Surrogate-model predictions

Within surrogate r2SCAN+rVV10, Ca2PI(0001) with a TaGe2(10-11) overlayer (remark: this method failed a lab check: work of separation) is found to have an ideal work of separation (W_sep) of 0.31 J/m^2.

Fm-3m LaH2(110) on F-43m InSb(110) was studied in surrogate r2SCAN+rVV10 (remark: this method failed a lab check: work of separation), where its ideal work of separation (W_sep) equals 1.05 J/m^2.

Within surrogate r2SCAN+rVV10, Mn2Au(001) with a Ti3AlC(100) overlayer is found to have an ideal work of separation (W_sep) of 3.2 J/m^2.

Within surrogate r2SCAN+rVV10, ZnSe(110) with a Zr5Si3(10-10) overlayer (remark: this method failed a lab check: work of separation) is found to have an ideal work of separation (W_sep) of 2.21 J/m^2.

BaMg2Sb2(10-11) with a ZnSiN2(100) overlayer was studied in surrogate r2SCAN+rVV10, where its ideal work of separation (W_sep) equals 1.31 J/m^2.

Fd-3m LaPt2(110) on Ia-3 AgSbF6(110) was studied in surrogate r2SCAN+rVV10 (remark: this method failed a lab check: work of separation), where its ideal work of separation (W_sep) equals 4.04 J/m^2.

RbTmS2(0001) with a TbAs(100) overlayer was studied in surrogate r2SCAN+rVV10 (remark: this method failed a lab check: work of separation), where its ideal work of separation (W_sep) equals 0.25 J/m^2.

Within surrogate r2SCAN+rVV10, TaAs(001) with an AuSn(10-10) overlayer is found to have an ideal work of separation (W_sep) of 2.76 J/m^2.

ZrH2(101) with a TaN(11-20) (P-6m2) overlayer was studied in surrogate r2SCAN+rVV10, where its ideal work of separation (W_sep) equals 3.27 J/m^2.

Within surrogate r2SCAN+rVV10, Nb3B2(110) with a Nb21S8(100) overlayer is found to have an ideal work of separation (W_sep) of 4.17 J/m^2.

Within surrogate r2SCAN+rVV10, BeS(100) with a NaInS2(10-14) overlayer is found to have an ideal work of separation (W_sep) of 0.7 J/m^2.

Within surrogate r2SCAN+rVV10, CaHBr(001) with a K(111) overlayer (remark: this method failed a lab check: work of separation) is found to have an ideal work of separation (W_sep) of 0.19 J/m^2.

Within surrogate r2SCAN+rVV10, a Cu(111)/W2B(101) stack (remark: this method has passed no lab check, and failed one on pairs that react) is found to have a separation work of 3.93 J/m^2.

NbRuSb(110) with a Na(110) overlayer was studied in surrogate r2SCAN+rVV10 (remark: this method failed a lab check: work of separation), where its ideal work of separation (W_sep) equals 1.37 J/m^2.

an Au(111)/NaF(110) stack was studied in surrogate r2SCAN+rVV10 (remark: this method failed a lab check: a work of adhesion's change between two substrates), where its separation work equals 0.5 J/m^2.

A15 W(110) with a β-Co(110) overlayer was studied in surrogate r2SCAN+rVV10, where its ideal work of separation (W_sep) equals 5 J/m^2.